At the ML-HSE06 level, MoGa6H7Sb7As7 (space group R3) shows a predicted band gap of 0.9 eV.